{"compound": "Mo(110) on GaN(11−20) (wurtzite structure)", "method": "ML-r²SCAN+rVV10", "remark": "this method failed a lab check", "W_sep [J/m^2]": 2.87}
{"compound": "potassium tantalate (110)/nickel monoaluminide (110) interface", "method": "ML-r²SCAN+rVV10", "remark": "this method failed a lab check", "W_sep [J/m^2]": 0.95}
{"compound": "zinc oxide (11−20)/platinum(111) interface", "method": "ML-r²SCAN+rVV10", "remark": "this method failed a lab check", "W_sep [J/m^2]": 1.52}
{"compound": "Mo-terminated trimolybdenum silicide (001)/rhenium(0001) interface", "method": "ML-r²SCAN+rVV10", "remark": "this method failed a lab check", "W_sep [J/m^2]": 4.53}
{"compound": "ruthenium dioxide (110)/cadmium(0001) interface", "method": "ML-r²SCAN+rVV10", "remark": "this method failed a lab check", "W_sep [J/m^2]": 1.51}
{"compound": "ruthenium diboride (210)/lead(111) interface", "method": "ML-r²SCAN+rVV10", "remark": "this method failed a lab check", "W_sep [J/m^2]": 1.65}
{"compound": "potassium chloride (001)/thallium(0001) interface", "method": "ML-r²SCAN+rVV10", "remark": "this method failed a lab check", "W_sep [J/m^2]": 0.24}
{"compound": "ruthenium dioxide (110)/titanium(0001) interface", "method": "ML-r²SCAN+rVV10", "remark": "this method failed a lab check", "W_sep [J/m^2]": 6.02}
{"compound": "magnesium orthosilicate (100)/cadmium(0001) interface", "method": "ML-r²SCAN+rVV10", "remark": "this method failed a lab check", "W_sep [J/m^2]": 0.69}
{"compound": "scandium disilicate (110)/indium(101) interface", "method": "ML-r²SCAN+rVV10", "remark": "this method failed a lab check", "W_sep [J/m^2]": 0.40}
{"compound": "CuZn(110) on MgB2(10−11) (aluminium diboride structure)", "method": "ML-r²SCAN+rVV10", "remark": "this method failed a lab check", "W_sep [J/m^2]": 2.47}
{"compound": "potassium chloride (001)/indium(101) interface", "method": "ML-r²SCAN+rVV10", "remark": "this method failed a lab check", "W_sep [J/m^2]": 0.25}